Approximate values from a learned model for real and hypothetical materials:

Q: What does ML-r²SCAN+rVV10 give for orthorhombic Ba2NiSSe2 in Pnma?
A: The maximum phonon gap is 31 cm^-1.

Task: estimate the ML-r²SCAN result for WOSe in P213.
Answer: maximum phonon gap 161 cm^-1

Q: What does ML-r²SCAN give for hexagonal NaTaN2 in P-62m?
A: The maximum phonon gap is 31 cm^-1.

Q: What does ML-r²SCAN give for trigonal Pd2In3 in P-3m1?
A: The maximum phonon gap is 0 cm^-1.

Task: estimate the ML-r²SCAN result for BaMgGe2 in Pnma.
Answer: maximum phonon gap 18 cm^-1

Q: What does ML-r²SCAN give for CuCaP4O12 in C2/c?
A: The maximum phonon gap is 123 cm^-1.

Q: What does ML-r²SCAN+U give for CsIrCl4 in C2/c?
A: The maximum phonon gap is 43 cm^-1.

Q: What does ML-r²SCAN give for orthorhombic Zn2InAsN4 in Pmn2_1?
A: The maximum phonon gap is 130 cm^-1.